Estimated by a model fitted to DFT

| formula | functional | remark | work of separation [J/m²] |
|---|---|---|---|
| rock-salt NdTe(100)/rhombohedral Bi2Te2Se(0001) junction | ML-predicted r²SCAN+rVV10 | this method failed a lab check: work of separation | 0.5 |
| P4/mmm BaNb7O9(001) on Cmcm HfGe2(010) | ML-predicted r²SCAN+rVV10 | - | 1.6 |
| tetragonal Ni2B(110)/cubic RuAl(100) junction | ML-predicted r²SCAN+rVV10 | - | 5.06 |
| P4/mmm TiAl(110) on P63/mmc MnAs(10-10) | ML-predicted r²SCAN+rVV10 | - | 2.24 |